Rough figures, taken from calculations and perturbed at random.

Approximate hybrid DFT (HSE06) puts the ε(3+/+) − E_v for the O–Si complex (O_i–Si_N) in β-Si3N4 (remark: Si_N–O_i(+3) can rearrange into a lower defect; the host may rearrange around Si_N–O_i(+3); Si_N–O_i(+1) can rearrange into a lower defect; the host may rearrange around Si_N–O_i(+1); Si_N–O_i can rearrange into a lower defect) at 1.30 eV.
Approximate HSE06+SOC puts the hole barrier from GaSb into Al0.3125Ga0.6875As0.0625Sb0.9375 for GaSb/Al0.3125Ga0.6875As0.0625Sb0.9375 on GaSb(110) at about 0.37 eV.
Approximate hybrid DFT (HSE06) predicts the migration barrier for 3D diffusion for vacancy-assisted diffusion of substitutional Ga on Mg sites in rocksalt MgO (q=-1) to be about 2.51 eV.
The approximate DFT (r2SCAN) metastable ε(0/-) − E_v for the H–S complex (H_i–S_O) in quartz (SiO2) (P3221, #154) is 2.90 eV.
Estimated segregation energy E_seg from the bulk for Si-site P at the junction of amorphous Ni0.50Si0.50 with Si (sample no. 2, layer 1, site no. 3, local environment: 2 Ni, 2 Si) (approximate HSE06+SOC): about -0.74 eV.
Checked the approximate hybrid DFT (HSE06) energy of an interstitial at the interface relative to the main interface site for the H interstitial at the interface between GaP and the Si(001) substrate (incorporated dose: 1.69x10^14 at/cm2) and got 0.0 eV.
According to approximate DFT (r2SCAN), the hole barrier from Si0.5Ge0.5 into Ge for the interface of Si0.5Ge0.5 on Ge(001) (remark: the alloy is an ordered stand-in) equals about -0.2 eV.
The table lists the approximate DFT (r2SCAN) unrelaxed work of separation for the crystalline Re/HfSiO4 interface, with 4.5 interfacial O atoms per nm² (remark: a learned potential made the glass) as about 1.24 J/m2.
